Estimates, from a fitted model

Columns: ML-estimated band gap [electronvolts]; ML-estimated ion-clamped dielectric constant
Sm₂MnZn₀.₀₃Ni₀.₉₇O₆: 1.60, 5.4
Cu₂AgAsS₄: 1.48, 9
Ge₀.₅Sn₀.₅P₂S₆: 2.47, 5.8
ZnGa₂Se₃.₈S₀.₂ [No. 82]: 2.55, 6.4
RbLaGeS₄: 3.44, 4.8
Al₀.₉Mn₀.₁N: 5.06, 4.3
Cu₁.₉₃Hg₀.₉₈Si₀.₉₈₈₈Ge₀.₀₄₁₂Se₄ [No. 7]: 1.26, 9
InC₀.₀₃N₀.₉₇: 0.93, 6.9
S₀.₀₈Sb₁.₉₂O₃: 3.19, 4.8
BaSm₂Ag₀.₁Co₀.₉O₅ [No. 71]: 2.15, 4.4
In₂GaN₃: 1.47, 6.2
Rb₂Se₀.₉₂S₀.₀₈Cl₆ [No. 225]: 2.57, 3.7
Tl₂Ga₃AgSe₆: 1.79, 7.2
Rb₀.₉Cs₀.₁H: 4.59, 2.8
Pd4(As2S)3: 0.99, 13
SrLi2SnSe4 [I-42m]: 2.24, 5.4
CdGeN₂: 2.24, 5.5
Na₀.₉₂Rb₀.₀₈PrTe₂: 2.02, 6.7
NiBr₀.₇₈Cl₁.₂₂: 3.03, 3.9
Zn2CuP2: 1.11, 13
HoSH: 2.57, 7.1
ZnW₀.₇₂Mo₀.₂₈O₄: 3.33, 4.5
BaGa12O19: 4.67, 3.6
Cs₀.₉₅K₀.₀₅S: 2.59, 3.2
CuTeGeO₆: 2.84, 4.0
SbAsS4: 1.97, 9
Zn2.3Be0.7P2: 1.50, 10
LiCo₀.₉Ga₀.₁O₂ [No. 166]: 1.93, 5.5
Mn₀.₇Mg₀.₃Sb₂S₄: 1.32, 10
CeO3Y: 3.00, 3.9
InAs₀.₉₅P₀.₀₅: 0.43, 12
CaTe₀.₅₅S₀.₄₅: 3.74, 5.3